Estimates for ideal, clean interfaces

Calculations on Fm-3m Pd(100) on Fm-3m Ni(100) with estimated r2SCAN+rVV10 yield a work of separation of 4.18 J/m².